Estimates for ideal, clean interfaces

According to surrogate r²SCAN+rVV10, Pt(111) bonded to fluorite-type NiSi$_{2}$(110) (remark: this method has passed no lab check, and failed one on pairs that react) has a work of interfacial separation per unit area of 4.19 J/m².

According to surrogate r²SCAN+rVV10, CoPt(100) deposited on PdGe(111) has an interface separation energy of 3.47 J/m².

According to surrogate r²SCAN+rVV10, P63/mmc Hf(10-10) on C2/m TaSb2(001) has an interface separation energy of 3.39 J/m².

At the surrogate r²SCAN+rVV10 level, Er(10$\bar{1}$0) deposited on ZrTe$_{3}$(001) shows an interface separation energy of 2.16 J/m².

At the surrogate r²SCAN+rVV10 level, SrZnF$_{4}$(101) deposited on Ag$_{2}$ZnSiS$_{4}$(010) shows an interface separation energy of 0.57 J/m².

According to surrogate r²SCAN+rVV10, Nb$_{3}$Ge(111) deposited on Ru$_{7}$B$_{3}$(0001) has an interface separation energy of 5.77 J/m².

According to surrogate r²SCAN+rVV10, AlTi$_{4}$N$_{3}$(0001) deposited on YPt$_{2}$(111) has an interface separation energy of 4.77 J/m².

According to surrogate r²SCAN+rVV10, Ti$_{3}$B$_{4}$(001) deposited on RuO$_{2}$(110) has an interface separation energy of 5.83 J/m².

At the surrogate r²SCAN+rVV10 level, Mg(10$\bar{1}$1) deposited on YNiSb(110) (remark: this method failed a lab check: work of separation) shows an interface separation energy of 1.5 J/m².

At the surrogate r²SCAN+rVV10 level, YAg(100) deposited on V$_{3}$Sb(111) shows an interface separation energy of 3.07 J/m².

At the surrogate r²SCAN+rVV10 level, CoPt(100) deposited on V$_{8}$N(100) shows an interface separation energy of 5.37 J/m².

At the surrogate r²SCAN+rVV10 level, MoB$_{2}$(10$\bar{1}$4) deposited on LaCuOS(001) (remark: this method failed a lab check: work of separation) shows an interface separation energy of 1.78 J/m².

According to surrogate r²SCAN+rVV10, Y$_{3}$TaO$_{7}$(010) deposited on GaP(100) has an interface separation energy of 1.01 J/m².

According to surrogate r²SCAN+rVV10, Ba$_{3}$P$_{4}$(110) deposited on ZnGa$_{2}$O$_{4}$(100) has an interface separation energy of 1.66 J/m².

According to surrogate r²SCAN+rVV10, Im-3m Li(111) on P42/nmc HfO2(001) (remark: this method failed a lab check: work of separation) has an interface separation energy of 1.32 J/m².

At the surrogate r²SCAN+rVV10 level, Mo$_{2}$N(100) deposited on ThP(100) shows an interface separation energy of 2.42 J/m².

At the surrogate r²SCAN+rVV10 level, CoGe(001) deposited on BaCeO$_{3}$(001) (remark: this method failed a lab check: work of separation) shows an interface separation energy of 1.73 J/m².

According to surrogate r²SCAN+rVV10, Fm-3m Ag(111) on P63/mcm Hf5Si3(0001) has an interface separation energy of 2.78 J/m².

At the surrogate r²SCAN+rVV10 level, TiC(100) deposited on Ta$_{2}$GaC(0001) shows an interface separation energy of 4.33 J/m².

According to surrogate r²SCAN+rVV10, Cu$_{3}$Al(100) deposited on FePd(001) has an interface separation energy of 3.46 J/m².

At the surrogate r²SCAN+rVV10 level, InGaO$_{3}$(0001) deposited on BaAu$_{2}$P$_{4}$(011) shows an interface separation energy of 1.27 J/m².

At the surrogate r²SCAN+rVV10 level, Sn(110) deposited on GaTe(20$\bar{1}$) (remark: this method failed a lab check: work of separation) shows an interface separation energy of 0.29 J/m².

At the surrogate r²SCAN+rVV10 level, AlB$_{2}$(10$\bar{1}$1) deposited on AlTi$_{4}$N$_{3}$(0001) shows an interface separation energy of 4.76 J/m².

At the surrogate r²SCAN+rVV10 level, Ti$_{3}$Al(10$\bar{1}$0) deposited on Ir$_{4}$Si$_{5}$(001) shows an interface separation energy of 4.18 J/m².